Neural-network predictions for possibly hypothetical materials:

Calculations on trigonal ErBiO₂S in #156 with ML-r²SCAN shifted to the HSE06 gap + spin-orbit coupling yield an index of refraction along c at a wavelength of 589 nm of 2.85.

Calculations on orthorhombic CsLi₂P in #59 with ML-r²SCAN shifted to the HSE06 gap yield an index of refraction along c at a wavelength of 589 nm of 2.81.

With ML-r²SCAN shifted to the HSE06 gap, we obtain for ScGaCO in P63mc an index of refraction along c at a wavelength of 589 nm of 2.62.

Calculations on orthorhombic Rb₂Tl₃NpO₆ in #42 with ML-r²SCAN shifted to the HSE06 gap yield an index of refraction along c at a wavelength of 589 nm of 2.22.

Calculations on tetragonal CoBeBr₄ in #112 with ML-r²SCAN+rVV10 shifted to the HSE06 gap yield an index of refraction along c at a wavelength of 589 nm of 1.88.

Calculations on trigonal La₂SeS₂ in #164 with ML-r²SCAN shifted to the HSE06 gap yield an index of refraction along c at a wavelength of 589 nm of 2.65.

With ML-r²SCAN shifted to the HSE06 gap, we obtain for orthorhombic La₂ThS₅ in #62 an index of refraction along c at a wavelength of 589 nm of 2.81.

Calculations on orthorhombic CaBi₂Se₄ in #63 with ML-r²SCAN+rVV10 shifted to the HSE06 gap yield an index of refraction along c at a wavelength of 589 nm of 4.58.

With ML-r²SCAN shifted to the HSE06 gap, we obtain for triclinic Sr₃Ca₃AlSbP₄ in #2 an index of refraction along c at a wavelength of 589 nm of 3.33.

Calculations on orthorhombic Sr₃Y₃IF₁₅ in #65 with ML-r²SCAN shifted to the HSE06 gap yield an index of refraction along c at a wavelength of 589 nm of 1.57.

Calculations on rhombohedral TbAlF₆ in #166 with ML-r²SCAN shifted to the HSE06 gap yield an index of refraction along c at a wavelength of 589 nm of 1.48.

With ML-r²SCAN+rVV10 shifted to the HSE06 gap, we obtain for MgCu4S5 in I-4 an index of refraction along c at a wavelength of 589 nm of 2.53.